Surrogate-model predictions for possibly hypothetical materials:

Calculations on Li2InPd2F8 (P-1) with ML-r2SCAN yield a bulk modulus of 49 GPa.

Calculations on Y3Mg9Fe8Ni7Pd21 (#6) with ML-r2SCAN yield a bulk modulus of 131 GPa.

Calculations on Hf3NbB4 (#38) with ML-r2SCAN yield a bulk modulus of 216 GPa.

Calculations on Nb3Zn2FeO9F3 (R-3) with ML-r2SCAN+U yield a bulk modulus of 141 GPa.

Calculations on ScNiRh (#74) with ML-r2SCAN yield a bulk modulus of 173 GPa.

Calculations on ScFeZrIn (#129) with ML-r2SCAN yield a bulk modulus of 89 GPa.

Calculations on CdScON (#167) with ML-r2SCAN yield a bulk modulus of 163 GPa.

Calculations on Sc4Mn3InAg2S12 (I-4) with ML-r2SCAN yield a bulk modulus of 64 GPa.

With ML-r2SCAN+rVV10, we obtain for K2AgAsBr6 (#148) a bulk modulus of 26 GPa.

Calculations on Zr10Cd3Ge5Sb6 (#156) with ML-r2SCAN+rVV10 yield a bulk modulus of 99 GPa.

Calculations on P2CdGa3 (#44) with ML-r2SCAN yield a bulk modulus of 69 GPa.

Calculations on ScPtGa2 (Cmcm) with ML-r2SCAN yield a bulk modulus of 131 GPa.

With ML-r2SCAN, we obtain for Cd4BeO5 (#1) a bulk modulus of 121 GPa.

Calculations on Cs2AgSc (#123) with ML-r2SCAN+rVV10 yield a bulk modulus of 12 GPa.

With ML-r2SCAN, we obtain for RbBiOS (#4) a bulk modulus of 18 GPa.

Calculations on LaMgZn2Ni2Rh4 (Pmmn) with ML-PBEsol yield a bulk modulus of 148 GPa.

Calculations on Hf21Zn16Ag16Mo3 (#47) with ML-r2SCAN yield a bulk modulus of 126 GPa.

Calculations on Cu2GeSiAs4 (#82) with ML-r2SCAN yield a bulk modulus of 80 GPa.

With ML-r2SCAN+rVV10, we obtain for Bi4SnS7 (#8) a bulk modulus of 37 GPa.

Calculations on ZnBeTeS (R3m) with ML-r2SCAN+rVV10 yield a bulk modulus of 68 GPa.

Calculations on Ra2ScPaO6 (Fm-3m) with ML-r2SCAN yield a bulk modulus of 137 GPa.

Calculations on Ti2TaPd (Fm-3m) with ML-r2SCAN yield a bulk modulus of 164 GPa.

With ML-r2SCAN, we obtain for La2Ni2ZnGa3 (#65) a bulk modulus of 86 GPa.

Calculations on Y7InN7 (#123) with ML-r2SCAN yield a bulk modulus of 144 GPa.

Calculations on Sr3Y2Si3 (#7) with ML-r2SCAN yield a bulk modulus of 43 GPa.

Calculations on MnIr7 (#225) with ML-r2SCAN yield a bulk modulus of 332 GPa.

With ML-r2SCAN, we obtain for SrMg5P4 (#164) a bulk modulus of 61 GPa.

With ML-r2SCAN, we obtain for EuAg8 (#139) a bulk modulus of 79 GPa.

Calculations on Sc2SnSb (#63) with ML-r2SCAN yield a bulk modulus of 71 GPa.

With ML-r2SCAN, we obtain for Au2Bi3 (P63/mmc) a bulk modulus of 72 GPa.

Calculations on Ca5Mg4V6O24 (#98) with ML-r2SCAN+U yield a bulk modulus of 107 GPa.

With ML-r2SCAN, we obtain for Y4N2S3 (#11) a bulk modulus of 83 GPa.